Predictions of a model fitted to DFT for materials that may not exist (not first-principles results)

low-temperature Tl3PbBr5 by ML-r²SCAN+rVV10 -> bandgap calculated with spin–orbit coupling (SOC) 2.65 eV
Y2HS2F [F-43m] by ML-DFT-r2SCAN -> largest shear piezoelectric strain coefficient 5.0 pC/N